Machine-learning estimates, not calculations

| compound | symmetry | system | functional | result |
|---|---|---|---|---|
| zinc-blende carborundum | - | complex formed by substitutional Be on the Si site and substitutional Ge on the Si site | ML-estimated DFT-HSE06 | binding energy of the complex (energy released on pairing) for neutral pair from neutral constituents -0.04 eV |
| gallium mononitride | - | complex formed by substitutional Li on the Ga site and substitutional Y on the Ga site | estimated DFT-HSE06 | binding energy of the complex (energy released on pairing) for neutral pair from neutral constituents 0.35 eV |
| theta-Al2O3 | C2/m | Ga on Al's site next to Zr on Al's site | estimated DFT-HSE06 | binding energy of the complex (energy released on pairing) for neutral pair from neutral constituents 0.06 eV |
| zinc monoxide | - | complex formed by substitutional La on the Zn site and substitutional N on the O site | ML-DFT-HSE06 | binding energy of the complex (energy released on pairing) for neutral pair from neutral constituents 1.78 eV |
| cassiterite (tin(IV) oxide) | - | complex formed by substitutional Ga on the Sn site and substitutional Li on the Sn site | ML-estimated DFT-HSE06 | binding energy of the complex (energy released on pairing) for Ga_Sn (q = -1) + Li_Sn (q = -2) → (Ga_Sn–Li_Sn) (q = -3) -0.23 eV |
| cadmium(II) telluride | - | complex formed by substitutional P on the Te site and Cu at an interstitial site | ML-predicted DFT-HSE06 | binding energy of the complex (energy released on pairing) for Fermi energy at the conduction band edge 0.61 eV |
| alpha-quartz silicon(IV) oxide | - | complex formed by substitutional B on the Si site and substitutional Br on the O site | ML-estimated DFT-HSE06 | binding energy of the complex (energy released on pairing) for B_Si (q = 0) + Br_O (q = +1) → (B_Si–Br_O) (q = +1) 1.47 eV |
| m-hafnium(IV) oxide | - | complex formed by substitutional Sn on the Hf site and vanadium at an interstitial site | estimated DFT-HSE06 | binding energy of the complex (energy released on pairing) for neutral pair from neutral constituents 0.51 eV |
| magnesium monoxide | - | complex formed by substitutional Ge on the Mg site and F at an interstitial site | ML-DFT-HSE06 | binding energy of the complex (energy released on pairing) for Ge_Mg (q = +2) + F_i (q = -1) → (Ge_Mg–F_i) (q = +1) 1.11 eV |
| gallium(III) antimonide | - | complex formed by a Ga monovacancy and N at an interstitial site | surrogate DFT-HSE06 | binding energy of the complex (energy released on pairing) for neutral pair from neutral constituents 1.57 eV |
| beta-gallium sesquioxide | - | complex formed by substitutional Ba on the Ga site and substitutional Ge on the Ga site | ML-estimated DFT-HSE06 | binding energy of the complex (energy released on pairing) for neutral pair from neutral constituents 3.48 eV |
| aluminium nitride | - | complex formed by substitutional Ge on the Al site and substitutional K on the Al site | ML-predicted DFT-HSE06 | binding energy of the complex (energy released on pairing) for Fermi energy at mid-gap 1.16 eV |
| zinc-blende SiGe | F-43m, #216 | complex formed by substitutional Ca on the Si site and a Ge monovacancy, alloy in an ordered configuration | estimated DFT-HSE06 | binding energy of the complex (energy released on pairing) for neutral pair from neutral constituents 2.54 eV |
| bixbyite In2O3 | Ia-3 | Al on In's site next to interstitial Mn | surrogate DFT-HSE06 | binding energy of the complex (energy released on pairing) for neutral pair from neutral constituents 0.4 eV |
| c-boron nitride | - | complex formed by substitutional Sn on the B site and vanadium at an interstitial site | estimated DFT-HSE06 | binding energy of the complex (energy released on pairing) for Sn_B (q = -1) + vanadium_i (q = -1) → (Sn_B–vanadium_i) (q = -2) 2.04 eV |
| antiferrodistortive strontium titanium trioxide | - | complex formed by substitutional Be on the Sr site and substitutional Hf on the Ti site | ML-DFT-HSE06 | binding energy of the complex (energy released on pairing) for Be_Sr (q = +1) + Hf_Ti (q = 0) → (Be_Sr–Hf_Ti) (q = +1) 0.08 eV |